{"formula": "GaTaF3", "sg": "Cmcm", "xc": "ML-r²SCAN", "states at Fermi level [per eV per atom]": 0.147}
{"formula": "NaAlSn₅", "sg": "Cmc2₁, No. 36", "xc": "ML-PBEsol", "states at Fermi level [per eV per atom]": 0.221}